crystal & theory & remark & energy of formation [eV atom⁻¹] \\
\hline
melt-quenched amorphous Mg28.4Li10.6Si9.1O51.9 & ML-r²SCAN+rVV10 & a learned potential made the glass & -2.85 \\
amorphous Ag72Sr28 oxynitride with 62% N & ML-r²SCAN+rVV10 & a learned potential made the glass & -0.46 \\
amorphous Ba42Si40Fe18 oxide & ML-r²SCAN+rVV10 & a learned potential made the glass & -3.04 \\
a-WHfTa (atomic ratio W:Hf:Ta = 69:16:15) & ML-r²SCAN & a learned potential made the glass & 0.31 \\
glassy SiO2–Al2O3–TiO2 (82 mol% SiO2, 9.3 mol% Al2O3, 8.7 mol% TiO2) & ML-r²SCAN+rVV10 & a learned potential made the glass & -3.00 \\
melt-quenched amorphous AsTe (atomic ratio As:Te = 52:48) & ML-r²SCAN+rVV10 & a learned potential made the glass & 0.13 \\
melt-quenched amorphous ZrB (atomic ratio Zr:B = 57:43) & ML-r²SCAN & a learned potential made the glass & -0.34 \\
melt-quenched amorphous SnGaTeS (atomic ratio Sn:Ga:Te:S = 13:11:59:17) & ML-r²SCAN+rVV10 & a learned potential made the glass & -0.16 \\
melt-quenched amorphous BiTe (atomic ratio Bi:Te = 51:49) & ML-r²SCAN+rVV10 & a learned potential made the glass & -0.04 \\
amorphous Al64B18N18 at 2.064 g/cm³ & ML-r²SCAN+rVV10 & a learned potential made the glass & -0.19 \\
melt-quenched amorphous HfH (atomic ratio Hf:H = 74:26, 2.053 g/cc) & ML-r²SCAN+rVV10 & a learned potential made the glass & -0.14 \\
melt-quenched amorphous SiCN:H (18 at.% Si, 65 at.% C, 12 at.% N and 5 at.% H, 2.088 g/cc) & ML-r²SCAN+rVV10 & a learned potential made the glass & 0.25 \\
melt-quenched amorphous Zn39.7In6.3Mg2.4O51.6 & ML-r²SCAN+rVV10 & a learned potential made the glass & -1.62 \\
melt-quenched amorphous AsTeS (atomic ratio As:Te:S = 17:18:65) & ML-r²SCAN+rVV10 & a learned potential made the glass & 0.06 \\
melt-quenched amorphous InPTe (atomic ratio In:P:Te = 58:19:23) & ML-r²SCAN+rVV10 & a learned potential made the glass & -0.19 \\
melt-quenched amorphous Hf–Ti–O–N (19.8 at.% Hf, 14.9 at.% Ti, 56.8 at.% O and 8.5 at.% N) & ML-r²SCAN+rVV10 & a learned potential made the glass & -3.29 \\